Source of all values: a machine-learned model estimating the named method's output, not calculations or measurements. Some random noise has been added.

The impurity-modified work of separation that ML-r2SCAN assigns to the Ni(001)/rock salt-type TiN(001) interface with Cl impurities at 5.0e14 cm⁻² (remark: not checked against measurements) is 0.44 J/m².
Turning to a single Li atom replacing Si paired with the Ag_i defect at nearest-neighbour distance in silicon, the ML-HSE06 neutral binding energy (referenced to the two isolated neutral defects, positive if pairing is favoured) amounts to about 3.9 eV.
Going by ML-HSE06, the defect-pair binding energy (all species neutral, positive for attraction) for an extra F atom between lattice sites paired with Co occupying one Sn site at nearest-neighbour distance in SnO2 (P42/mnm) should be 1.1 eV.
ML-r2SCAN | an interface between Bi and Si(001) containing a single Hf interstitial (remark: an idealized interface) | minimum segregation energy (interface minus semiconductor interior, at the most favourable site) | -0.9 eV
The entry for the Co(0001)/X2 oxyorthosilicate-type Y2SiO5(-111) interface with O at a coverage of 0.56 ML (remark: not checked against measurements) records the ML-r2SCAN film-substrate work of separation (including relaxation, with the impurity remaining on the surface where it is more stable) as about 0.7 J/m2.
